Estimates, from a fitted model

Each compound, then its ML-estimated Debye characteristic temperature [kelvin]
Ir3Ga2Ca: 317
PdRe7 (space group P-6m2): 411
Ce0.06La0.94Cu0.4Te2: 211
SmAsSb: 242
OsNi2Er: 267
CoTe2Y6 (space group P-62m): 234
AuPtRuPdNi: 260
SbF5: 234